Be2Ba4SiGe2As8 [I-4, tetragonal], P substituting for Si (P_Si); ML-HSE (remark: further charges may be stable); (+/0) defect level above the top of the valence band 0.78 eV
Ti3O3N2 [Cm, monoclinic], Mn substituting for Ti (Mn_Ti); ML-HSE (remark: further charges may be stable); (+/0) defect level above the top of the valence band 0.75 eV
ZnAs2 [P4_32_12, tetragonal], Mg substituting for As (Mg_As); ML-r²SCAN with HSE06 band edges (remark: further charges may be stable); (+/0) defect level above the top of the valence band 0.67 eV
ordered In0.5Al1.5O3 [P-1, triclinic], interstitial H (H_i); ML-HSE (remark: further charges may be stable); (+/0) defect level above the top of the valence band 4.36 eV
Zn5Se4S [R3m], Pd on Zn's site; ML-HSE (remark: further charges may be stable); (+/0) defect level above the top of the valence band 0.10 eV
FrLaSe2O6 [C2/c, monoclinic], K substituting for Se (K_Se); ML-DD-RSH-CAM (remark: further charges may be stable); (+/0) defect level above the top of the valence band 2.75 eV
In2TeO6 [Pnnm, orthorhombic], native In interstitial (In_i); ML-HSE (remark: further charges may be stable); (+/0) defect level above the top of the valence band 3.09 eV
TaZn2N3 [Cmc2_1, orthorhombic], antisite Zn on the N sublattice (Zn_N); ML-HSE (remark: further charges may be stable); (+/0) defect level above the top of the valence band 2.50 eV